Estimates, from a fitted model

# ML-estimated lattice parameter a [ångströms]; ML-estimated linear thermal expansion coefficient [10⁻⁶/K]; ML-estimated enthalpy of formation [eV/atom]; ML-estimated characteristic Debye temperature [kelvin]
P2H4AsO9 (P4/ncc): 8.51 23.4 -1.74 360
Cs₂K₀.₉Rb₀.₁BiCl₆ (Fm3̄m, #225): 11.48 31.4 -1.80 150
ZnIn2O4 (I-4): 7.68 7.9 -1.87 420
CdFe₂Nb₂(PO₄)₆ (R3̄, #148): 8.88 5.7 -2.41 470
KNa2Ge17 (Fd-3m): 14.59 14.1 -0.04 280
K₂ZnH₄ (I4/mmm, #139): 4.742 32.5 -0.30 300
Li₂NiPb (P6₃/mmc, #194): 6.007 23.5 -0.29 230
Dy₄Ge₃O₆S₆ (R3̄, #148): 10.62 7.5 -2.29 310
Ga₀.₉In₀.₁Sb (F4̄3m, #216): 6.57 6.6 -0.19 260
V₄CO₃ (Fm3̄m, #225): 4.784 9.7 -1.75 620
GdInSi₂ (Fm3̄m, #225): 4.393 13.7 -0.46 270
Sb₀.₀₁B₁.₉₉O₃ (P3₁21, #152): 5.157 16.3 -2.63 620
ReFeCo (P6₃/mmc, #194): 3.161 8.4 -0.01 440
ZrTeS (P3̄m1, #164): 3.810 13.5 -1.40 220
BaDyMgFeO₅ (P4mm, #99): 4.084 10.5 -2.95 440
Pr₂ReS₅ (I4/m, #87): 9.13 11.1 -1.69 280
NdZnPb₀.₉₇Sn₀.₀₃ (P6₃/mmc, #194): 4.606 15.3 -0.57 230
DyS2 (P6/mmm): 4.632 13.0 -1.96 310
Nd₂ZnS₄ (I4̄3d, #220): 9.59 11.6 -1.97 290
YHgSi (P6̄2m, #189): 5.895 13.5 -0.61 280
YAgGe (P6̄2m, #189): 7.12 13.6 -0.70 330
Pd2Ir2S7 (Fd-3m): 9.06 6.6 -0.43 290
BaCo₅ (P6/mmm, #191): 5.045 12.7 0.07 270
La4RhCd (F-43m): 14.50 13.0 -0.44 160
ZnFe₁.₆Ga₀.₄S₄ (Fd3̄m, #227): 9.95 10.3 -0.76 360
Ti3Rh0.06Au0.94 (Pm-3n): 5.224 11.1 -0.37 340
Nb₂AsB₀.₂₇C₀.₇₃ (P6₃/mmc, #194): 3.378 7.8 -0.74 490
CeNiMg5 (P4/mmm): 7.61 18.1 -0.15 310
Tb₅Zr₄Ni₁₅ (P6₃/mmc, #194): 6.043 11.2 -0.49 290
Cd₅Ni₃ (I4/mcm, #140): 7.13 17.5 -0.06 250
Fe₈O (I4/mmm, #139): 6.95 11.3 -0.23 420
Lu₄Si₆Ru₇ (Im3̄m, #229): 8.22 9.1 -0.84 340